Compound	Symmetry	Functional	ρλ along the worst axis [×10⁻¹⁶ Ω m²]
orthorhombic Pt6Fe5Mo	No. 65	ML-r²SCAN	17.0
Mg5Ni2In4	Pbam	ML-r²SCAN	21.0
tetragonal La3Sc3In14Si3Pt4	No. 119	ML-r²SCAN	74
monoclinic Pt5Pd5Mo2	No. 12	ML-r²SCAN	22.3
tetragonal ScY4La5	No. 123	ML-r²SCAN	52
hexagonal ordered In0.5Ga0.5Cu	No. 194	ML-r²SCAN	13.8
tetragonal Cu2Mg4La	No. 136	ML-r²SCAN	22.0
hexagonal SnAl5Sr4Ga	No. 187	ML-r²SCAN	54